| compound | space group | method | result |
|---|---|---|---|
| UInHgBr6 | P-31c, no. 163 | ML-r2SCAN+U+rVV10 shifted to the HSE06 gap | direct absorption at 589 nm 6.9 per μm |
| SrPdTeO6 | P312 | ML-r2SCAN meta-GGA | strongest infrared line 519 cm-1 |